Estimates for ideal, clean interfaces

Os(0001) bonded to RhSi(001) / ML-estimated r2SCAN+rVV10 (remark: this method has passed no lab check, and failed one on pairs that react) / ideal work of separation 4.05 J/m^2
I41/amd TbPO4(100)/I41/amd HfSiO4(100) interface / ML-estimated r2SCAN+rVV10 / ideal work of separation 2.15 J/m^2
Im-3m V(111)/Pm-3m ScPt3(111) interface / ML-estimated r2SCAN+rVV10 / ideal work of separation 4.46 J/m^2
Pnma ZrPtGe(001)/P-4m2 Ga2AsP(100) [zincblende (110)] interface / ML-estimated r2SCAN+rVV10 (remark: this method failed a lab check: work of separation) / ideal work of separation 1.72 J/m^2
P6/mmm ScB2(10-11)/Fm-3m TaC(100) interface / ML-estimated r2SCAN+rVV10 / ideal work of separation 2.36 J/m^2
Ca(001) bonded to Y-terminated YB2(0001) / ML-estimated r2SCAN+rVV10 (remark: this method has passed no lab check, and failed one on pairs that react) / ideal work of separation 1.27 J/m^2
Fddd RuAl2(001)/Pm-3m SrTiO3(110) interface / ML-estimated r2SCAN+rVV10 / ideal work of separation 1.34 J/m^2
I4/mcm Zr2Ni(101)/P42/nmc Nb4O5(101) interface / ML-estimated r2SCAN+rVV10 / ideal work of separation 3.74 J/m^2